Machine-learning estimates, not calculations

Compound & Space group & System & Theory & Result \\
\hline
baddeleyite-type HfO2 & - & nearest-neighbor pair of an extra, interstitial Cr atom and Lu at a Hf site & ML-predicted HSE06 & binding energy (positive if they attract) (Lu_Hf(-1) + Cr_i(+2) → Lu_Hf–Cr_i(+1)) 0.7 eV \\
HfZrO4 & Pc & complex of an Ag_Zr substitution and Si replacing an O atom, an ordered alloy & ML-predicted HSE06 & fixed-charge binding energy for Ag_Zr(-3) + Si_O(-1) → Ag_Zr–Si_O(-4) 0.46 eV \\